Surrogate-model predictions

HfZrO₄ (No. 7), Fe–Si complex (Fe_Zr–Si_Zr), ordered mixed crystal by ML-estimated HSE06 => pairing energy for neutral defects (energy released on pairing) 0.37 eV
alpha-BeO, P–vacancy complex (P_O–V_O) by ML-HSE06 => pairing energy for P_O′ + V_O× ⇌ (P_O–V_O)′ (energy released on pairing) 0.73 eV
sapphire (Al₂O₃), Te–Y complex (Te_O–Y_Al) by estimated HSE06 => pairing energy for neutral defects (energy released on pairing) 0.37 eV
zinc-blende GaAs (No. 216), Co–Li complex (Coᵢ–Liᵢ) by surrogate HSE06 => pairing energy for Coᵢ• + Liᵢ• ⇌ (Coᵢ–Liᵢ)•• (energy released on pairing) -0.23 eV
monoclinic HfO2 (P21/c), Lu on Hf's site next to interstitial N by ML-predicted HSE06 => pairing energy for Lu_Hf′ + Nᵢ••• ⇌ (Lu_Hf–Nᵢ)•• (energy released on pairing) 1.11 eV
molybdenite (MoS₂) (No. 194), Fe–Si complex (Fe_Mo–Si_S) by ML-estimated HSE06 => pairing energy for Fe_Mo× + Si_S′ ⇌ (Fe_Mo–Si_S)′ (energy released on pairing) 0.17 eV
wurtzite GaN, Ge–Be complex (Ge_Ga–Beᵢ) by surrogate HSE06 => pairing energy for neutral defects (energy released on pairing) 0 eV
zircon (ZrSiO₄), Ca–Y complex (Ca_Si–Y_Si) by ML-HSE06 => pairing energy for Ca_Si• + Y_Si× ⇌ (Ca_Si–Y_Si)• (energy released on pairing) 0.82 eV
rutile GeO₂, B–Ta complex (B_Ge–Ta_Ge) by ML-predicted HSE06 => pairing energy for neutral defects (energy released on pairing) 3.86 eV
monoclinic ZrO₂ (No. 14), In–Nb complex (In_Zr–Nb_Zr) by ML-HSE06 => pairing energy for In_Zr× + Nb_Zr• ⇌ (In_Zr–Nb_Zr)• (energy released on pairing) 0.13 eV
low quartz (SiO₂), Al–As complex (Al_Si–As_O) by ML-predicted HSE06 => pairing energy for Al_Si• + As_O••• ⇌ (Al_Si–As_O)•••• (energy released on pairing) 5 eV
rutile TiO₂, Ga–Lu complex (Ga_Ti–Lu_Ti) by estimated HSE06 => pairing energy for Ga_Ti× + Lu_Ti• ⇌ (Ga_Ti–Lu_Ti)• (energy released on pairing) 0.65 eV
hafnon (HfSiO₄), Lu–P complex (Lu_Hf–P_Si) by surrogate HSE06 => pairing energy for Lu_Hf′ + P_Si′ ⇌ (Lu_Hf–P_Si)′′ (energy released on pairing) -0.02 eV
GaSb-I, Be–Sc complex (Be_Ga–Sc_Ga) by ML-HSE06 => pairing energy for Be_Ga′ + Sc_Ga× ⇌ (Be_Ga–Sc_Ga)′ (energy released on pairing) 0.04 eV
B4 ZnO, Ga–Li complex (Ga_Zn–Liᵢ) by ML-predicted HSE06 => pairing energy for EF = Ev + Eg/2 (energy released on pairing) -0.56 eV
diamond cubic Si (Fd-3m), Pt on Si's site next to interstitial Si by ML-estimated HSE06 => pairing energy for Pt_Si× + Siᵢ× ⇌ (Pt_Si–Siᵢ)× (energy released on pairing) 2.51 eV
cubic BAs (No. 216), Mg–Zr complex (Mg_B–Zr_B) by surrogate HSE06 => pairing energy for neutral defects (energy released on pairing) 2.23 eV
wurtzite AlN, Al–Cl complex (Alᵢ–Clᵢ) by estimated HSE06 => pairing energy for Alᵢ• + Clᵢ′ ⇌ (Alᵢ–Clᵢ)× (energy released on pairing) 1.5 eV
monoclinic Ga₂O₃, Cl–Se complex (Cl_O–Se_O) by ML-predicted HSE06 => pairing energy for Cl_O• + Se_O× ⇌ (Cl_O–Se_O)• (energy released on pairing) 0.04 eV
tetragonal SrTiO3 (I4/mcm), As on Sr's site next to Fe on Ti's site by ML-HSE06 => pairing energy for As_Sr••• + Fe_Ti× ⇌ (As_Sr–Fe_Ti)••• (energy released on pairing) 0.21 eV
InGaZnO₄ (No. 10), Zn–In complex (Zn_Ga–Inᵢ), ordered mixed crystal by ML-estimated HSE06 => pairing energy for EF = Ev + Eg/2 (energy released on pairing) 2.17 eV
sphalerite-type CdTe, Nb–N complex (Nb_Cd–Nᵢ) by surrogate HSE06 => pairing energy for Nb_Cd• + Nᵢ′ ⇌ (Nb_Cd–Nᵢ)× (energy released on pairing) 0.8 eV
BN (No. 216), C–Mg complex (C_B–Mg_B) by estimated HSE06 => pairing energy for neutral defects (energy released on pairing) 5.8 eV
cubic In₂O₃, Ag–La complex (Ag_In–La_In) by estimated HSE06 => pairing energy for Ag_In• + La_In× ⇌ (Ag_In–La_In)• (energy released on pairing) 0.34 eV